Estimated by a model fitted to DFT

Task: estimate the surrogate r²SCAN+rVV10 result for a Tl (0001) coating on IrO2 (101) (remark: this method has passed no lab check, and failed one on pairs that react).
Answer: work of separation 1.47 J/m²

Q: What does surrogate r²SCAN+rVV10 give for P-3m1 Sc2C(01-11) on P-6m2 ZrTe(11-20)?
A: The work of separation is 1.64 J/m².

Task: estimate the surrogate r²SCAN+rVV10 result for PrMg2 (111) deposited on HfW2 (110).
Answer: work of separation 3.26 J/m²

Q: What does surrogate r²SCAN+rVV10 give for Na (111) deposited on AlN (10-10) (remark: this method failed a lab check: work of separation)?
A: The work of separation is 1.13 J/m².

Task: estimate the surrogate r²SCAN+rVV10 result for LiGa (111) deposited on LaMg (111).
Answer: work of separation 1.46 J/m²

Task: estimate the surrogate r²SCAN+rVV10 result for I4/mmm Mn2Au(103) on R-3m NaTlO2(10-14) (remark: this method failed a lab check: work of separation).
Answer: work of separation 2.62 J/m²

Task: estimate the surrogate r²SCAN+rVV10 result for PdCu3 (110) deposited on Ti5Te4 (100).
Answer: work of separation 1.4 J/m²

Q: What does surrogate r²SCAN+rVV10 give for ZrMo2 (110) deposited on SrAg5 (11-21)?
A: The work of separation is 2.61 J/m².

Q: What does surrogate r²SCAN+rVV10 give for Cr3C2 (001) deposited on HoHg (110)?
A: The work of separation is 3.21 J/m².

Task: estimate the surrogate r²SCAN+rVV10 result for P-3m1 Sb2Te(0001) on P-3m1 SrMg2Sb2(0001) (remark: this method failed a lab check: work of separation).
Answer: work of separation 0.37 J/m²

Q: What does surrogate r²SCAN+rVV10 give for a Ca (111) coating on N-terminated Ti3AlN (111) (remark: this method has passed no lab check, and failed one on pairs that react)?
A: The work of separation is 2.2 J/m².

Q: What does surrogate r²SCAN+rVV10 give for Hf2Ge (112) deposited on Sr2NI (10-14) (remark: this method failed a lab check: work of separation)?
A: The work of separation is 1.59 J/m².